Surrogate-model predictions

## tetragonal Ba2Nb5O9(001)/orthorhombic BaZnOS(010) interface
surrogate r2SCAN+rVV10 results
remark: this method failed a lab check: work of separation
ideal work of separation (W_sep): 0.7 J/m²

## hexagonal Nb3Te4(10-10)/β-PbF2(111) interface
surrogate r2SCAN+rVV10 results
remark: this method failed a lab check: work of separation
ideal work of separation (W_sep): 0.8 J/m²

## Fm-3m InTe(100) on Pnma BaCl2(100)
surrogate r2SCAN+rVV10 results
remark: this method failed a lab check: work of separation
ideal work of separation (W_sep): 0.3 J/m²

## orthorhombic ScAlN2(100) [wurtzite (11-20)]/rhombohedral B6P(0001) interface
surrogate r2SCAN+rVV10 results
ideal work of separation (W_sep): 3.9 J/m²

## V(110)/IrSi(011) interface
surrogate r2SCAN+rVV10 results
remark: this method has passed no lab check, and failed one on pairs that react
separation work: 4.6 J/m²

## R-3c RhF3(0001) on R-3c TeO3(0001)
surrogate r2SCAN+rVV10 results
ideal work of separation (W_sep): 3.1 J/m²

## tetragonal Mn2Au(110)/tetragonal Tb2O2Te(102) interface
surrogate r2SCAN+rVV10 results
remark: this method failed a lab check: work of separation
ideal work of separation (W_sep): 1.2 J/m²

## Fm-3m ErSb(100) on Fd-3m LiZn(100)
surrogate r2SCAN+rVV10 results
ideal work of separation (W_sep): 1.6 J/m²

## tetragonal Ta2Si(211)/tetragonal ZrH2(101) interface
surrogate r2SCAN+rVV10 results
ideal work of separation (W_sep): 2.8 J/m²

## fcc Au(110)/tetragonal Ba3SiO5(001) interface
surrogate r2SCAN+rVV10 results
remark: this method failed a lab check: work of separation
ideal work of separation (W_sep): 0.9 J/m²

## hexagonal BaAgP(0001)/orthorhombic Li2PdO2(001) interface
surrogate r2SCAN+rVV10 results
ideal work of separation (W_sep): 0.7 J/m²

## Cmmm Ta5B6(010) on Pnma TiSi(001)
surrogate r2SCAN+rVV10 results
ideal work of separation (W_sep): 3.9 J/m²